Estimates from a network trained on simulations.

ML-r2SCAN+rVV10 run on orthorhombic InAgBr3 (Pnma, orthorhombic) finished: vibrational contribution to the free energy at 1000 K = -578 meV atom⁻¹
ML-r2SCAN+rVV10 run on orthorhombic Rb2Se3 (Cmc21, orthorhombic) finished: vibrational contribution to the free energy at 1000 K = -543 meV atom⁻¹
ML-r2SCAN run on triclinic VAg3F12 (P-1, triclinic) finished: vibrational contribution to the free energy at 1000 K = -319 meV atom⁻¹
ML-r2SCAN+U+rVV10 run on cubic MnRb2Cl6 (Fm-3m, cubic) finished: vibrational contribution to the free energy at 1000 K = -435 meV atom⁻¹
ML-r2SCAN run on monoclinic PrSc3Al4O12 (C2/c, monoclinic) finished: vibrational contribution to the free energy at 1000 K = -156 meV atom⁻¹
ML-r2SCAN+U run on EuNiO3 (Cmme) finished: vibrational contribution to the free energy at 1000 K = -241 meV atom⁻¹
ML-r2SCAN run on trigonal CdMg2Sb2 (P3m1, trigonal) finished: vibrational contribution to the free energy at 1000 K = -486 meV atom⁻¹
ML-r2SCAN run on cubic NiTeSe (P213, cubic) finished: vibrational contribution to the free energy at 1000 K = -429 meV atom⁻¹